Machine-learning estimates, not calculations

Compound & Theory & Interface separation energy [J m⁻²] \\
\hline
D03-ordered Fe3Al(100)/full-Heusler Co2MnAl(111) & ML-estimated r2SCAN+rVV10 & 5.22 \\